Machine-learning estimates for known or invented materials (not calculations)

| compound | symmetry | functional | average lattice thermal conductivity κL at room temperature without isotope scattering (Boltzmann transport equation, r2SCAN) [W m-1 K-1] |
|---|---|---|---|
| monoclinic Sb2TeO2 | C2/m, #12 | ML-r2SCAN+rVV10 | 1.70 |